Formula; Symmetry; System; Functional; Remark; Result
La3SbAsO; P2_1/m, no. 11; -; ML-r²SCAN; -; unscreened plasma frequency 1.75 eV
AcCu3O6H6Cl3; P-3m1, no. 164; -; ML-r²SCAN; without LO-TO splitting; ω_max(Γ) 3640 cm⁻¹
AlScCdMgS5; P3m1, no. 156; (0001) face; ML-r2SCAN+rVV10; -; E_surf 0.22 J/m2
WScO3; R-3, no. 148; -; ML-r2SCAN+U; -; bulk modulus B_0 196 GPa